Estimated by a model fitted to DFT

Mo₅Si₃(101)/K₂S(110) interface by estimated r²SCAN+rVV10 (remark: this method failed a lab check: work of separation) => interfacial work of separation 1.2 J/m^2